Estimates for ideal, clean interfaces

Formula & Theory & Work of separation [J/m²] \\
\hline
NiS(10$\bar{1}$1)/Os(10$\bar{1}$1) junction & ML-estimated r2SCAN+rVV10 & 3.36 \\
Cmcm CrB(010) on P63/mmc NiSb(0001) & ML-estimated r2SCAN+rVV10 & 4.19 \\